Approximate values from a learned model for materials that may not exist (not simulated directly)

With ML-DFT-r2SCAN, we obtain for NaCa2Mo6Se2 (R3m) a volume of 20.9 Å³/atom. With ML-DFT-r2SCAN, we obtain for LaSnRhAs2 (P2/m) a volume of 23.0 Å³/atom.